Predictions of a model fitted to DFT

Compound, Symmetry, Case, Functional, Remark, Result
nickel monoaluminide (110) contact to single-layer germanium selenide, -, -, ML-r2SCAN+rVV10, -, unrelaxed work of separation W_sep 1.50 J m⁻²
ytterbium contact on 6H-SiC(0001), -, -, ML-r²SCAN, -, specific interface energy γi 1.08 J m⁻²
Li2SrCr2Se5, P3m1, "Se vacancy, in the growth that favours it most", ML-r2SCAN+rVV10 with HSE06 band edges, further charges may be stable, energy of defect formation with the Fermi level at the gap centre 1.25 eV
SbCO3, R-3c, "(01-12) surface plane, from the bulk band edges", ML-HSE06, -, VBM depth below vacuum 6.39 eV
tantalum carbide (100) contact to single-layer platinum disulfide, -, -, ML-r2SCAN+rVV10, -, unrelaxed work of separation W_sep 1.27 J m⁻²
Ti9Re8SiNi3Sn3, I-42m, -, ML-r²SCAN, -, estimated band gap 0.00 eV
TiNi2Ga on α-Ga2O3(0001), -, -, ML-r2SCAN with HSE06 band edges, this method failed a lab check, n-type SBH 0.27 eV
Na dissolved in Al at 850 K, -, -, ML-r²SCAN, -, free energy of solute segregation to grain boundaries -0.76 eV
interface between crystalline Hf3TaN4 and alumina, -, -, ML-r²SCAN, a learned potential made the glass, unrelaxed work of separation 0.98 J m⁻²
strontium aluminum zinc oxide Sr4Al6Zn2O15, R-3, -, ML-r2SCANh, -, static k value 9.7
Gd-Ni-In compound GdNi4In, F-43m, -, ML-r²SCAN, -, estimated band gap 0.00 eV
amorphous Sb48Sr44Y8 oxide, -, -, ML-r²SCAN, a learned potential made the glass, ΔE_form -2.52 eV atom⁻¹
"a-Al–Mg–Ta–O (22.7 at.% Al, 16.4 at.% Mg, 2.9 at.% Ta and 57.9 at.% O)", -, -, ML-r2SCAN+rVV10, a learned potential made the glass, density (d) 3.65 g/cm3
interface between crystalline hafnium nitride and hafnium oxide, -, -, ML-r²SCAN, a learned potential made the glass, unrelaxed work of separation 2.78 J m⁻²
junction between Ga0.5In0.5As and Cd0.8125Zn0.1875S on a (110) In0.25Ga0.75As substrate, -, -, ML-HSE06 with spin–orbit coupling, this method failed a lab check, VBO (In0.5Ga0.5As − Zn0.1875Cd0.8125S) 1.52 eV
single-layer molybdenum disulfide with a Sb0.9Zr0.1O2.45 overlayer, -, -, ML-r2SCAN with hybrid band edges, a learned potential made the glass; this method failed a lab check, CBO (Sb0.9Zr0.1O2.45 − MoS2) -0.83 eV
Ba4SbN4, C2, -, ML-r2SCAN+rVV10, -, estimated band gap 0.04 eV
ordered Cs0.75K0.75Na0.5MgCl4, P1, (010) surface plane, ML-r²SCAN, -, E_surf 0.21 J m⁻²
lanthanum gallium oxide LaGaO3, R-3c, "Sc_La defect, in the growth that favours it most", ML-r2SCAN with HSE06 band edges, further charges may be stable, energy of defect formation with the Fermi level at the gap centre 1.92 eV
"a-Si–B–Al–O–N (30 at.% Si, 3.7 at.% B, 2.9 at.% Al, 50.8 at.% O and 12.7 at.% N)", -, -, ML-r2SCAN+rVV10, a learned potential made the glass, density (d) 2.38 g/cm3
cesium zinc sulfide Cs2ZnS2, Ibam, (010) surface plane, ML-r²SCAN, -, VBM depth below vacuum 3.31 eV
sodium beryllium arsenide NaBeAs, P4/nmm, "Be–Na antisite pair, charge: 0", ML-r²SCAN, -, formation energy of a pair of neighbouring anti-site defects 3.18 eV
amorphous Al72Ir19Zn9 oxynitride with 30% N, -, -, ML-r2SCAN with HSE06's shift, a learned potential made the glass; this method failed a lab check, estimated Tauc gap energy ET 3.82 eV
Sc6Cs2Se6S3, P-31m, -, ML-r2SCAN+rVV10, -, ωp 2.40 eV
Y2Ti4Fe3Ni3Sb3Pb3, C2, -, ML-r²SCAN, -, bulk modulus K 106 GPa
Pt-Pb compound Pt3Pb, P63/mmc, (10-10) surface plane, ML-RPBE, -, ΔE_OH* (RPBE) 0.82 eV
ordered Hg0.4Zn0.6S, C2, -, ML-r2SCANh, -, static k value 12.0
ordered Mg0.5Zn0.5Te, Pna21, -, ML-r2SCAN+rVV10, -, electron effective mass m* 0.180 m_0
a-GeSbSe (atomic ratio Ge:Sb:Se = 33:18:49), -, -, ML-r2SCAN+rVV10, a learned potential made the glass, density (d) 4.97 g/cm3
silver(111) contact to single-layer zirconium disulfide, -, -, ML-r2SCAN+rVV10 with HSE06 band edges, this method failed a lab check, n-type SBH 0.29 eV
barium uranium gold germanide BaUAu2Ge2, P63/mmc, -, ML-r²SCAN, -, ωp 2.11 eV
ordered NaBa0.5Sr0.5H3, P21/c, -, ML-r²SCAN, -, r2SCAN electronic dielectric constant 3.32